Machine-learning estimates, not calculations

- ZnGaInO4 (P2/m), H in an interstitial position neighboring Nb replacing Zn (H_i–Nb_Zn), ordered alloy: surrogate HSE06 (remark: shallow levels aren't counted) transition level above valence band (+3/+2) 2.29 eV
- β-Si3N4 (P63/m), Zr replacing Si neighboring C replacing Si (Zr_Si–C_Si): ML-HSE06 (remark: shallow levels aren't counted) transition level above valence band (-1/-2) 3.86 eV
- bixbyite In2O3 (Ia-3), C on O's site next to Sb on In's site: ML-predicted HSE06 (remark: shallow levels aren't counted) transition level above valence band (+4/+2) 1.93 eV
- corundum (Al2O3), Li replacing Al neighboring Li replacing Al (Li_Al–Li_Al): ML-estimated HSE06 (remark: shallow levels aren't counted) transition level above valence band (+1/0) 0.6 eV
- zinc-blende AlAs (F-43m), N on As's site next to a vacancy of Al: surrogate HSE06 (remark: shallow levels aren't counted) transition level above valence band (-1/-2) 1 eV
- zinc-blende InP, Ni in an interstitial position neighboring a P-on-In antisite (Ni_i–P_In): ML-predicted HSE06 (remark: shallow levels aren't counted) transition level above valence band (+2/+1) 0.8 eV
- wurtzite AlN (P63mc), O on N's site next to O on N's site: ML-predicted HSE06 (remark: shallow levels aren't counted) transition level above valence band (+2/0) 4.26 eV
- o-HfO2 (Pca21), W replacing Hf neighboring Mn replacing Hf (W_Hf–Mn_Hf): ML-predicted HSE06 (remark: shallow levels aren't counted) transition level above valence band (+2/+1) 1.73 eV
- CuAu-I ordered GaInAs2 (P-4m2), Zr replacing Ga neighboring P replacing In (Zr_Ga–P_In), ordered alloy: ML-estimated HSE06 (remark: shallow levels aren't counted) transition level above valence band (+2/+1) 0.19 eV
- alpha-Ge, N in an interstitial position neighboring substitutional Bi (N_i–Bi_Ge): ML-estimated HSE06 (remark: shallow levels aren't counted) transition level above valence band (+1/0) 0.15 eV
- wurtzite ZnO (P63mc), P on Zn's site next to Sn on Zn's site: ML-predicted HSE06 (remark: shallow levels aren't counted) transition level above valence band (+3/+2) 1.96 eV
- rutile GeO2, Na replacing Ge neighboring As replacing Ge (Na_Ge–As_Ge): ML-predicted HSE06 (remark: shallow levels aren't counted) transition level above valence band (-1/-2) 1.45 eV
- rutile SnO2 (P42/mnm), Mg replacing Sn neighboring Ga replacing Sn (Mg_Sn–Ga_Sn): ML-HSE06 (remark: shallow levels aren't counted) transition level above valence band (-1/-2) 1.56 eV
- sinoite (Si2N2O), Li in an interstitial position neighboring a N vacancy defect (Li_i–Vac_N): estimated HSE06 (remark: shallow levels aren't counted) transition level above valence band (0/-1) 5.11 eV
- anatase TiO2 (I41/amd), Li in an interstitial position neighboring In replacing Ti (Li_i–In_Ti): surrogate HSE06 (remark: shallow levels aren't counted) transition level above valence band (+1/0) 0.73 eV
- h-BN (P63/mmc), Sr on B's site next to interstitial H: ML-HSE06 (remark: shallow levels aren't counted) transition level above valence band (-1/-2) 4.93 eV
- 4H-SiC, W replacing Si neighboring P replacing C (W_Si–P_C): ML-HSE06 (remark: shallow levels aren't counted) transition level above valence band (+3/+2) 0.55 eV
- ZrSiO4 (I41/amd), Re replacing Si neighboring Mg replacing Zr (Re_Si–Mg_Zr): ML-predicted HSE06 (remark: shallow levels aren't counted) transition level above valence band (+3/+1) 0.06 eV
- 2H-MoS2, F in an interstitial position neighboring Ti replacing Mo (F_i–Ti_Mo): ML-HSE06 (remark: shallow levels aren't counted) transition level above valence band (-2/-3) 1.15 eV
- ZrHfO4 (Pc), O vacancy defect neighboring Na replacing Hf (Vac_O–Na_Hf), ordered alloy: ML-predicted HSE06 (remark: shallow levels aren't counted) transition level above valence band (+1/-1) 1.21 eV
- tungstenite (WS2) (P63/mmc), Zn replacing W neighboring O replacing S (Zn_W–O_S): surrogate HSE06 (remark: shallow levels aren't counted) transition level above valence band (-2/-3) 1.15 eV
- monoclinic ZrO2 (P21/c), Si on O's site next to a vacancy of Zr: ML-estimated HSE06 (remark: shallow levels aren't counted) transition level above valence band (0/-1) 3.53 eV
- wurtzite GaN, Li replacing Ga neighboring I replacing N (Li_Ga–I_N): surrogate HSE06 (remark: shallow levels aren't counted) transition level above valence band (+1/0) 0.64 eV
- rhombohedral perovskite AlLaO3, Hf replacing Al neighboring As replacing O (Hf_Al–As_O): ML-predicted HSE06 (remark: shallow levels aren't counted) transition level above valence band (+1/0) 2.33 eV
- cubic diamond (C), Cu in an interstitial position neighboring substitutional As (Cu_i–As_C): estimated HSE06 (remark: shallow levels aren't counted) transition level above valence band (+2/+1) 1.96 eV
- wurtzite BeO, P replacing O neighboring C replacing O (P_O–C_O): estimated HSE06 (remark: shallow levels aren't counted) transition level above valence band (0/-1) 4.43 eV
- diamond cubic Si, Cl in an interstitial position neighboring substitutional Bi (Cl_i–Bi_Si): estimated HSE06 (remark: shallow levels aren't counted) transition level above valence band (+2/0) 0.61 eV
- CaF2 (Fm-3m), Te replacing F neighboring Lu replacing Ca (Te_F–Lu_Ca): ML-estimated HSE06 (remark: shallow levels aren't counted) transition level above valence band (+4/+3) 1.81 eV
- cuprite (Cu2O), Zr replacing Cu neighboring In replacing Cu (Zr_Cu–In_Cu): estimated HSE06 (remark: shallow levels aren't counted) transition level above valence band (+2/+1) 0.63 eV
- periclase (MgO), Mg vacancy defect neighboring Zr replacing Mg (Vac_Mg–Zr_Mg): estimated HSE06 (remark: shallow levels aren't counted) transition level above valence band (-1/-2) 6.38 eV
- hexagonal La2O3, Be replacing La neighboring Al replacing La (Be_La–Al_La): ML-predicted HSE06 (remark: shallow levels aren't counted) transition level above valence band (+1/-1) 1.2 eV
- zinc-blende GaAs (F-43m), S on As's site next to Ta on Ga's site: estimated HSE06 (remark: shallow levels aren't counted) transition level above valence band (+2/+1) 0.34 eV